Estimates for ideal, clean interfaces

## Im-3m tantalum(100)/I23 Bi<sub>12</sub>GeO<sub>20</sub>(100) interface
surrogate r2SCAN+rVV10 results
remark: this method failed a lab check: work of separation
work of separation: 3.68 J m-2

## P2/c InTaO4(110) on R-3c NaNO3(10-14)
surrogate r2SCAN+rVV10 results
work of separation: 0.83 J m-2

## P6<sub>3</sub>/mmc titanium monoselenide (10-10)/P6/mmm hafnium diboride (10-11) interface
surrogate r2SCAN+rVV10 results
work of separation: 2 J m-2

## R-3 SbI3(0001) on P-3m1 SrMg2Bi2(0001)
surrogate r2SCAN+rVV10 results
work of separation: 0.31 J m-2

## F-43m copper(I) bromide (110)/I-4 zinc indium selenide (100) interface
surrogate r2SCAN+rVV10 results
work of separation: 0.21 J m-2

## P4<sub>2</sub>/mnm iridium oxide (110)/Pm-3m CoGa(110) interface
surrogate r2SCAN+rVV10 results
work of separation: 2.28 J m-2

## Pm-3m Ti<sub>3</sub>AlC(100)/Pm-3m PdCu<sub>3</sub>(100) interface
surrogate r2SCAN+rVV10 results
work of separation: 3.54 J m-2

## P6<sub>3</sub>/mmc niobium gallium carbide (0001)/Im-3m niobium(111) interface
surrogate r2SCAN+rVV10 results
work of separation: 4.22 J m-2

## Fm-3m tantalum nitride (100)/Fm-3m terbium nitride (100) interface
surrogate r2SCAN+rVV10 results
remark: this method failed a lab check: work of separation
work of separation: 2.15 J m-2

## Fm-3m silver(100)/Cc Cu<sub>2</sub>SiS<sub>3</sub>(010) interface
surrogate r2SCAN+rVV10 results
remark: this method failed a lab check: work of separation
work of separation: 1.06 J m-2

## Fm-3m LaMg<sub>3</sub>(100)/Fd-3m NdPt<sub>2</sub>(110) interface
surrogate r2SCAN+rVV10 results
work of separation: 2.99 J m-2

## Pm-3n Nb<sub>3</sub>Te(111)/Fm-3m cobalt disilicide (111) interface
surrogate r2SCAN+rVV10 results
work of separation: 3.8 J m-2